Compound  Functional  Remark  Conduction band offset (second layer relative to the first layer) [eV]
interface of calcium titanate with BiGaO3, pseudomorphic on CaGeO3(001)  an ML model of a dielectric-dependent hybrid + SOC  this method failed a lab check  0.51
interface of LaAlxLu1−xO3 (x = 0.75) with silver niobate, pseudomorphic on AgTa0.25Sb0.75O3(001)  an ML model of a dielectric-dependent hybrid + SOC  this method failed a lab check  -3.29
interface of β-AlxIn1−xGaO3 (x = 0.5) with β-Ga2O3, pseudomorphic on β-Ga2O3(−201)  an ML model of a dielectric-dependent hybrid + SOC  this method failed a lab check  -0.10
Sr0.5Pb0.5HfO3/BaSnO3 on SrHf0.25Ti0.75O3(001)  an ML model of a dielectric-dependent hybrid + SOC  this method failed a lab check  -1.99